# ML estimates

ML-r2SCAN meta-GGA run on Ni2TiSc2 (110) surface in P4/mbm, No. 127 finished: E_vac − EF = 3.41 eV